Estimated by a model fitted to DFT

estimated r2SCAN+rVV10 predicts that Sr(111)/MoO₂(100) (remark: this method has passed no lab check, and failed one on pairs that react) has an ideal work of separation (W_sep) of 2.13 J m-2.
estimated r2SCAN+rVV10 gives monoclinic TiO(20-1) on cubic BaSnO₃(100) (remark: this method failed a lab check: work of separation) a separation work of 3.19 J m-2.
estimated r2SCAN+rVV10 gives P63mc InN(11-20) on Fm-3m HgF2(110) a separation work of 1.88 J m-2.
estimated r2SCAN+rVV10 predicts that Im-3m Na(100) on Pmn21 Cu2HgSiSe4(010) (remark: this method failed a lab check: work of separation) has a separation work of 0.84 J m-2.
estimated r2SCAN+rVV10 predicts that cubic Co₂MnSi(111) on orthorhombic KCuO₂(010) (remark: this method failed a lab check: work of separation) has a separation work of 0.64 J m-2.
estimated r2SCAN+rVV10 gives cubic AlAs(100) on cubic MgAl₂O₄(100) a separation work of 2.96 J m-2.
estimated r2SCAN+rVV10 gives cubic V₃Sn(100) on rhombohedral Zr₃O(10-11) a separation work of 3.52 J m-2.
estimated r2SCAN+rVV10 gives La(111) on NbN(001) (rock salt structure) (remark: this method has passed no lab check, and failed one on pairs that react) an ideal work of separation (W_sep) of 2.32 J m-2.
estimated r2SCAN+rVV10 predicts that cubic ZrRh₃(100) on tetragonal Zr₂Ni(211) has a separation work of 5.08 J m-2.
estimated r2SCAN+rVV10 gives Mg(0001)/layered boron nitride-structured BN(0001) (remark: this method failed its lab check) an ideal work of separation (W_sep) of 0.23 J m-2.
estimated r2SCAN+rVV10 gives tetragonal TiH₂(112) on rhombohedral BiAlO₃(11-20) (remark: this method failed a lab check: work of separation) a separation work of 2.26 J m-2.
estimated r2SCAN+rVV10 gives TaN(10-11) (P-62m) on cubic ScRh₃(110) a separation work of 3.68 J m-2.
estimated r2SCAN+rVV10 predicts that cubic Ag(111) on monoclinic ZrTe₃(001) has a separation work of 0.97 J m-2.
estimated r2SCAN+rVV10 predicts that I4/mcm Zr2Si(101) on Cmcm ScGe(010) has a separation work of 2.19 J m-2.
estimated r2SCAN+rVV10 gives cubic K₃OI(100) on orthorhombic K₂PtS₂(011) a separation work of 0.44 J m-2.
estimated r2SCAN+rVV10 gives cubic Ac(111) on monoclinic CuAl(001) a separation work of 2.65 J m-2.
estimated r2SCAN+rVV10 predicts that cubic ThTe(100) on hexagonal Cr₂AlC(0001) has a separation work of 3.9 J m-2.
estimated r2SCAN+rVV10 predicts that cubic YNi₂(111) on rhombohedral B(10-11) (remark: this method failed a lab check: work of separation) has a separation work of 4.56 J m-2.
estimated r2SCAN+rVV10 gives tetragonal SeO₂(100) on rhombohedral BiI₃(01-12) a separation work of 0.23 J m-2.
estimated r2SCAN+rVV10 predicts that monoclinic PbTi₃O₇(100) on tetragonal RbAgO(110) has a separation work of 0.81 J m-2.
estimated r2SCAN+rVV10 predicts that cubic Rh(111) on orthorhombic Ta₅B₆(010) has a separation work of 6.65 J m-2.
estimated r2SCAN+rVV10 predicts that cubic YSe(100) on cubic ZnFe₂O₄(100) (remark: this method failed a lab check: work of separation) has a separation work of 2.96 J m-2.
estimated r2SCAN+rVV10 gives P42/mnm MgF2(101) on P-3m1 SrMg2As2(10-11) a separation work of 0.6 J m-2.
estimated r2SCAN+rVV10 predicts that cubic SmRh(110) on cubic YIr₂(110) has a separation work of 3.54 J m-2.
estimated r2SCAN+rVV10 gives hexagonal NbSi₂(10-10) on hexagonal NbGe₂(10-10) a separation work of 4.42 J m-2.
estimated r2SCAN+rVV10 gives monoclinic PbTi₃O₇(001) on cubic Cs₂TeCl₆(111) a separation work of 0.46 J m-2.
estimated r2SCAN+rVV10 gives Pnma TiB(101) on Cmcm HfGe2(010) a separation work of 3.94 J m-2.
estimated r2SCAN+rVV10 gives tetragonal In(101) on orthorhombic CaPtO₃(110) (remark: this method failed a lab check: work of separation) a separation work of 2.32 J m-2.
estimated r2SCAN+rVV10 gives trigonal PdTe₂(0001) on hexagonal Ni₃N(0001) a separation work of 2.36 J m-2.
estimated r2SCAN+rVV10 predicts that hexagonal Ni₃N(11-21) on tetragonal CuAu(101) has a separation work of 3.09 J m-2.
estimated r2SCAN+rVV10 gives cubic YNi₂(111) on trigonal SrMg₂Bi₂(0001) (remark: this method failed a lab check: work of separation) a separation work of 2.07 J m-2.
estimated r2SCAN+rVV10 predicts that orthorhombic Zr₂Se(010) on InSe(0001) (P-6m2) (remark: this method failed a lab check: work of separation) has a separation work of 1.69 J m-2.